Approximate values: calculated results with some random noise added.

Next is interfacial Mn occupying Al or Ga lattice sites in the AlN/GaN(0001) heterostructure (2.85×10¹⁴ cm⁻²) (remark: a nearly equal site gives another shift), where approximate DFT (r2SCAN) puts the change in band lineup (AlN minus GaN) at about -0.17 eV.
Question: For diffusion of the C(O)-V(O) complex in bixbyite yttrium(III) oxide (neutral charge state), what is the maximum E_saddle among steps that move the dopant in approximate DFT (r2SCAN)? Answer: 2.44 eV.
Result for a pair made of an Al-on-Hf substitution and a Ta-on-Hf substitution (Al(Hf)–Ta(Hf)) in hafnium dioxide (Pca2_1, #29), approximate PBE0 level, transition level ε(0/−) measured from the VBM: 6.0 eV.
For a pair made of an O vacancy and an O vacancy (V(O)–V(O)) in alpha-stannous oxide (P4/nmm, #129), approximate hybrid DFT (HSE06) gives the metastable transition level ε(+/0) measured down from the CBM as 0.59 eV.
The pair binding energy ((S(O)-Zr(Ga))³⁺ formed from S(O)²⁺ + Zr(Ga)⁺, isolated defects minus complex) for a pair made of a S-on-O substitution and a Zr-on-Ga substitution (S(O)–Zr(Ga)) in monoclinic gallia, according to approximate DFT (r2SCAN), is -1.1 eV.
The approximate DFT (r2SCAN) number for the upper-bound migration barrier for 2D percolation within the (0 1 0) plane of Au migration by the interstitial mechanism in HfO2 (Pca21, polar orthorhombic, charge -1) (remark: In r2SCAN a form with the displaced host atom further from the guest, or the host further rearranged, lies up to 0.1 eV below the lowest compact form) is about 1.47 eV.
For interfacial Be occupying Al or Ga lattice sites in the Al0.25Ga0.75As/GaAs(001) heterostructure (1.56×10¹⁴ cm⁻²), the solute energy within Al0.25Ga0.75As referenced to that within GaAs expected from approximate hybrid DFT (HSE06) is about 0.10 eV.
The approximate hybrid DFT (HSE06) value of the maximum E_saddle among steps that move the dopant for diffusion of the S(O)-V(O) complex in garnet Y3Al5O12 (2+ charge state) is about 0.91 eV.
